C10H6F4I2N2S [#2], temp. 300 K
functional: ML-r²SCAN
lattice thermal conductivity without isotope scattering: 1.17 W m⁻¹ K⁻¹

MgSb2O6 [P21], at 300 K
functional: ML-r²SCAN+U
lattice thermal conductivity without isotope scattering: 19.9 W m⁻¹ K⁻¹

SrZn(SO4)2 [#148], temp. 300 K
functional: ML-r²SCAN
lattice thermal conductivity without isotope scattering: 1.90 W m⁻¹ K⁻¹

Sc2UO6 [I-4m2]
functional: ML-r²SCAN
mean κ_lat at 300 K with no phonon–isotope scattering (r2SCAN phonon BTE): 5.1 W m⁻¹ K⁻¹

TaIn2Bi2Pb2N7 [P-1], at 300 K
functional: ML-r²SCAN
lattice thermal conductivity without isotope scattering: 2.69 W m⁻¹ K⁻¹

Cs3LiF4 [#167]
functional: ML-r²SCAN
mean κ_lat at 300 K with no phonon–isotope scattering (r2SCAN phonon BTE): 0.71 W m⁻¹ K⁻¹

ScPrCr2O6 [#146], temp. 300 K
functional: ML-r²SCAN+U
lattice thermal conductivity without isotope scattering: 7.6 W m⁻¹ K⁻¹

Sr2FeWO6 [P-1], at 300 K
functional: ML-r²SCAN
lattice thermal conductivity without isotope scattering: 2.39 W m⁻¹ K⁻¹